Machine-learning estimates, not calculations

Formula & Method & Work of separation (WoS) [J/m²] \\
\hline
trigonal SiO₂(011̄1)/RbSmO₂(0001) stack & ML-predicted r2SCAN+rVV10 & 0.81 \\
RuO₂(110)/NdGa₂(0001) stack & ML-predicted r2SCAN+rVV10 & 4.6 \\